Surrogate-model predictions

## GaN, pair made of Ge replacing Ga and interstitial Be
ML-estimated hybrid DFT (HSE06) results
remark: shallow levels aren't counted
(+/3+) thermodynamic transition level above the valence band edge: 2.68 eV

## 3C-SiC in F4̄3m, pair made of Ag replacing Si and Be replacing Si
estimated hybrid DFT (HSE06) results
remark: shallow levels aren't counted
(3-/2-) thermodynamic transition level above the valence band edge: 1.89 eV